# Surrogate-model predictions for known or invented materials (not calculations)

[ML-r2SCAN with hybrid band edges] amorphous Mg0.8Ga0.2O1.1 on 4H-SiC (remark: a learned potential made the glass; this method failed a lab check): electron barrier = -0.40 eV